# ML estimates for materials that may not exist (not calculations)

When YZr2Cr6Ni6 (P4/mbm) is calculated with ML-DFT (r2SCAN), the states at the Fermi level is 0.712 per eV per atom. We ran ML-DFT (r2SCAN) on Ag3Ti2Pt3 (Pmmm) and found that its elastic constant (C12) is 138 GPa. We ran ML-r2SCAN+rVV10 on CsSrBi (P4/nmm) and found that its distance to the next valence band is 0.001 eV. We ran ML-r2SCAN+rVV10 with HSE06 band edges on Fm-3m HoTe(100) on R-3m KPrO2(0001) (remark: this method failed a lab check; 4f levels left out) and found that its hole barrier is 0.61 eV.